# Machine-learning estimates for real and hypothetical materials (not calculations)

Within ML-HSE06 with spin–orbit coupling, Sn0.03125Pt0.96875/In0.9375Ga0.0625As0.125P0.875 on Ge(001) (remark: this method failed a lab check) is found to have a valence-band offset (Sn₀.₀₃₁₂₅Pt₀.₉₆₈₇₅ minus In₀.₉₃₇₅Ga₀.₀₆₂₅As₀.₁₂₅P₀.₈₇₅) of -0.10 eV.
Within ML-HSE06 with spin–orbit coupling, a Si₀.₆₈₇₅Ge₀.₃₁₂₅/Si₀.₃₁₂₅Ge₀.₆₈₇₅ heterostructure, pseudomorphic on GaAs(110) (remark: this method failed a lab check) is found to have a valence-band offset (Si₀.₆₈₇₅Ge₀.₃₁₂₅ minus Si₀.₃₁₂₅Ge₀.₆₈₇₅) of -0.21 eV.
Al0.375Ga0.625As0.75P0.25/In0.375Ga0.625As0.4375P0.5625 on GaAs(001) was studied in ML-HSE06 with spin–orbit coupling (remark: this method failed a lab check), where its valence-band offset (Al₀.₃₇₅Ga₀.₆₂₅As₀.₇₅P₀.₂₅ minus In₀.₃₇₅Ga₀.₆₂₅As₀.₄₃₇₅P₀.₅₆₂₅) equals -0.10 eV.
Within ML-HSE06 with spin–orbit coupling, Al0.125Ga0.875As/Al0.25Ga0.75As0.5P0.5 on InAs0.125P0.875(001) (remark: this method failed a lab check) is found to have a valence-band offset (Al₀.₁₂₅Ga₀.₈₇₅As minus Al₀.₂₅Ga₀.₇₅As₀.₅P₀.₅) of 0.16 eV.
an In₀.₀₆₂₅Ga₀.₉₃₇₅As/Si₀.₅₃₁₂₅Ge₀.₄₆₈₇₅ heterostructure, pseudomorphic on Ge(001) was studied in ML-HSE06 with spin–orbit coupling (remark: this method failed a lab check), where its valence-band offset (In₀.₀₆₂₅Ga₀.₉₃₇₅As minus Si₀.₅₃₁₂₅Ge₀.₄₆₈₇₅) equals -0.18 eV.
Within ML-HSE06 with spin–orbit coupling, an In₀.₅Al₀.₂₅Ga₀.₂₅As/In₀.₆₂₅Al₀.₃₇₅As heterostructure, pseudomorphic on CdS₀.₄₃₇₅Se₀.₅₆₂₅(110) (remark: this method failed a lab check) is found to have a valence-band offset (In₀.₅Al₀.₂₅Ga₀.₂₅As minus In₀.₆₂₅Al₀.₃₇₅As) of 0.08 eV.
an In₀.₅Al₀.₅As₀.₆₂₅P₀.₃₇₅/Cd₀.₆₂₅Mg₀.₃₇₅S₀.₅Se₀.₅ heterostructure, pseudomorphic on InP(001) was studied in ML-HSE06 with spin–orbit coupling (remark: this method failed a lab check), where its valence-band offset (In₀.₅Al₀.₅As₀.₆₂₅P₀.₃₇₅ minus Cd₀.₆₂₅Mg₀.₃₇₅S₀.₅Se₀.₅) equals 1.05 eV.
an In₀.₁₂₅Al₀.₁₈₇₅Ga₀.₆₈₇₅P/Al₀.₆₈₇₅Ga₀.₃₁₂₅As heterostructure, pseudomorphic on GaAs₀.₃₁₂₅P₀.₆₈₇₅(001) was studied in ML-HSE06 with spin–orbit coupling (remark: this method failed a lab check), where its valence-band offset (In₀.₁₂₅Al₀.₁₈₇₅Ga₀.₆₈₇₅P minus Al₀.₆₈₇₅Ga₀.₃₁₂₅As) equals -0.34 eV.